Rough figures, taken from calculations and perturbed at random

Q: What does approximate HSE06 give for the S_O-Zr_Hf complex in monoclinic HfO2?
A: The charge-conserving binding energy for S_O(-1) + Zr_Hf(0) → S_O–Zr_Hf(-1) is 0.49 eV.

Task: estimate the approximate HSE06 result for the nearest-neighbour configuration of Zn substituting for Ga and In occupying one Ga site in wurtzite GaN.
Answer: fixed-charge binding energy for In_Ga(0) + Zn_Ga(0) → In_Ga–Zn_Ga(0) -0.58 eV